Estimated by a model fitted to DFT

Compound, Symmetry, Case, Functional, Remark, Result
4H-SiC, P63mc, complex of Sc replacing a Si atom and a Cr_i interstitial, ML-predicted HSE06, shallow levels aren't counted, (+1/0) level measured from the valence band maximum 1.58 eV
beta-Si3N4, -, Ta on the Si sublattice and the Si vacancy side by side, ML-predicted HSE06, shallow levels aren't counted, transition level above valence band (+1/0) 0.26 eV
Cu2O, Pn-3m, interstitial iron beside cadmium substituting for copper, ML-HSE06, shallow levels aren't counted, thermodynamic +2/+1 level above the valence band 0.61 eV
monoclinic HfO2, P21/c, complex of sodium in place of one hafnium atom and yttrium substituting for hafnium, ML-predicted HSE06, shallow levels aren't counted, 0/-1 thermodynamic level (from VBM) 0.89 eV
bixbyite Y2O3, -, Co at an interstitial site adjacent to the C_Y substitutional defect, ML-HSE06, shallow levels aren't counted, "+4/+3 level, VBM-referenced 0.96 eV"
wurtzite ZnO, P63mc, nearest-neighbor pair of a Li_i interstitial and Si on the O site, estimated HSE06, shallow levels aren't counted, ε(+3/+1) above the valence band maximum 0.59 eV
rhombohedral LaAlO3, -, substitutional Fe on the La site adjacent to a single S atom replacing O, estimated HSE06, shallow levels aren't counted, transition level above valence band (-2/-3) 5.32 eV
α-Al2O3, -, Al vacancy beside P at an Al site, ML-predicted HSE06, shallow levels aren't counted, (+1/0) level measured from the valence band maximum 1.11 eV
HfZrO4, Pc, "W substituting for Hf and S at a site normally held by O on neighbouring sites, an ordered alloy", ML-estimated HSE06, shallow levels aren't counted, thermodynamic +1/0 level above the valence band 3.48 eV
silicon, -, 1NN complex of Te on the Si sublattice with an extra Co atom between lattice sites, surrogate HSE06, shallow levels aren't counted, transition level above valence band (+3/+2) 0.13 eV
A-type La2O3, -, Sb occupying one La site and the Y-on-La substitution side by side, ML-predicted HSE06, shallow levels aren't counted, position of the +2/0 level above the VBM 2.96 eV
fluorite CeO2, -, Li_Ce substitution paired with a Co atom at an interstitial site, estimated HSE06, shallow levels aren't counted, thermodynamic -1/-2 level above the valence band 2.95 eV
zinc-blende GaSb, -, Ga on the Sb sublattice adjacent to one Cr atom in an interstitial position, ML-predicted HSE06, shallow levels aren't counted, "0/-1 level, VBM-referenced 0.58 eV"
quartz-type GeO2, -, Mg_Ge-Cl_i complex, ML-HSE06, shallow levels aren't counted, "+1/0 level, VBM-referenced 1.89 eV"
"crystalline InGaZnO4, with Ga and Zn ordered in rows", -, first-neighbour pair formed by the Ga monovacancy and the V_Zn defect, ML-estimated HSE06, shallow levels aren't counted, -2/-4 ionization level above the VBM 2.34 eV
2H-AlN, -, Ca_Al-Fe_Al complex, ML-predicted HSE06, shallow levels aren't counted, energy of the -1/-2 transition above the valence band top 3.98 eV
B1 MgO, -, Al_Mg-Ge_Mg complex, surrogate HSE06, shallow levels aren't counted, (+1/-1) level measured from the valence band maximum 5.58 eV
wurtzite GaN, -, "extra, interstitial O atom beside Sn replacing a Ga atom", ML-HSE06, shallow levels aren't counted, thermodynamic charge transition level (+1/-1) from the valence band 2.06 eV
diamond (C), -, S_C-Cu_i complex, surrogate HSE06, shallow levels aren't counted, transition level above valence band (0/-1) 4.47 eV
zinc-blende ZnSe, -, complex of S in place of one Se atom and interstitial Ni, ML-HSE06, shallow levels aren't counted, ε(+1/0) above the valence band maximum 0.97 eV
α-quartz SiO2, -, Sn substituting for Si as a nearest neighbour of substitutional Sn on the Si site, ML-HSE06, shallow levels aren't counted, thermodynamic 0/-1 level above the valence band 5.94 eV
zinc-blende SiGe, F-43m, "P-on-Ge substitution and substitutional S on the Ge site on neighbouring sites, an ordered alloy", ML-predicted HSE06, shallow levels aren't counted, ε(+1/0) above the valence band maximum 1.04 eV
monoclinic ZrO2, -, Be on Zr's site next to Ge on Zr's site, surrogate HSE06, shallow levels aren't counted, 0/-2 thermodynamic level (from VBM) 1.58 eV
zircon-type HfSiO4, -, nearest-neighbour pair of Sc substituting for Hf and one La atom in place of a host Hf atom, ML-HSE06, shallow levels aren't counted, -1/-2 charge-state transition energy above the VBM 0.99 eV
zinc-blende GaAs, F-43m, Zn on the Ga sublattice directly beside a single N interstitial, ML-estimated HSE06, shallow levels aren't counted, ε(-1/-2) referenced to the valence band edge 1.18 eV
h-BN, P63/mmc, Ag_B-Co_i complex, ML-HSE06, shallow levels aren't counted, +2/+1 charge-state transition energy above the VBM 0.06 eV
bulk 2H-MoS2, -, Ti occupying one Mo site in the first coordination shell of the I_S substitutional defect, ML-predicted HSE06, shallow levels aren't counted, location of ε(0/-1) above the valence band edge 0.19 eV
fluorite CaF2, -, "nearest-neighbor pair of an extra, interstitial beryllium atom and a germanium atom occupying a calcium site", ML-predicted HSE06, shallow levels aren't counted, +4/+2 thermodynamic level (from VBM) 3.84 eV
zinc-blende ZnS, -, Mg at a site normally held by Zn immediately neighbouring a single O atom replacing S, ML-estimated HSE06, shallow levels aren't counted, transition level above valence band (+1/0) 0.02 eV
rutile SnO2, P42/mnm, sodium atom at an interstitial site beside a copper interstitial, ML-predicted HSE06, shallow levels aren't counted, +3/+2 thermodynamic level (from VBM) 1.12 eV
anatase (TiO2), -, Ga substituting for Ti and one Na atom in place of a host Ti atom on neighbouring sites, surrogate HSE06, shallow levels aren't counted, transition level above valence band (-2/-4) 1.74 eV
monoclinic Ga2O3, -, nearest-neighbour configuration of a single Fe atom replacing Ga and one Y atom in place of a host Ga atom, ML-predicted HSE06, shallow levels aren't counted, ε(0/-1) − E_V 3.74 eV